Estimated by a model fitted to DFT

P4/mbm Ta3B2(110) on Pnma YF3(010); surrogate r2SCAN+rVV10 (remark: this method failed a lab check: work of separation); work of separation: 1.1 J/m²
Co(0001)–rhombohedral MoB2-type MoB<sub>2</sub>(01−12) interface; surrogate r2SCAN+rVV10 (remark: this method has passed no lab check, and failed one on pairs that react); work of separation: 3.7 J/m²
Fe<sub>4</sub>N(111)/PbTe(100) interface; surrogate r2SCAN+rVV10 (remark: this method failed a lab check: work of separation); work of separation: 1.9 J/m²
TbAs(100)/ZnSnP<sub>2</sub>(100) interface; surrogate r2SCAN+rVV10 (remark: this method failed a lab check: work of separation); work of separation: 0.7 J/m²
Ga(100)/CuTe(001) interface; surrogate r2SCAN+rVV10; work of separation: 0.4 J/m²
Mo<sub>3</sub>B<sub>2</sub>(201)/LiCl(100) interface; surrogate r2SCAN+rVV10 (remark: this method failed a lab check: work of separation); work of separation: 0.6 J/m²
Ta<sub>4</sub>N<sub>5</sub>(100)/rock-salt NbN(100) interface; surrogate r2SCAN+rVV10; work of separation: 2.4 J/m²
InTe(111)/Ti<sub>2</sub>AlC(0001) interface; surrogate r2SCAN+rVV10; work of separation: 2.7 J/m²
LaSeF(0001)/Cu<sub>2</sub>HgSiS<sub>4</sub>(010) interface; surrogate r2SCAN+rVV10; work of separation: 0.4 J/m²
P-6m2 ZrTe(11-20) on P63/mcm Hf5Si3(0001); surrogate r2SCAN+rVV10; work of separation: 2.7 J/m²
Pt<sub>2</sub>B(0001)/rhombohedral LaAlO<sub>3</sub>(10-14) interface; surrogate r2SCAN+rVV10 (remark: this method failed a lab check: work of separation); work of separation: 1.4 J/m²
AgLaOS(001)/BaPbO<sub>3</sub>(001) interface; surrogate r2SCAN+rVV10; work of separation: 1.1 J/m²
Ir(111)/hexagonal GaN(10-10) interface; surrogate r2SCAN+rVV10 (remark: this method failed a lab check: work of separation); work of separation: 2.6 J/m²
LaNi<sub>2</sub>(111)/MgAg(111) interface; surrogate r2SCAN+rVV10; work of separation: 2 J/m²
Pm-3m FeCo(110) on P4/mmm BaNb7O9(001); surrogate r2SCAN+rVV10; work of separation: 1.9 J/m²
PtGe<sub>2</sub>(010)/YNiSb(110) interface; surrogate r2SCAN+rVV10 (remark: this method failed a lab check: work of separation); work of separation: 1.9 J/m²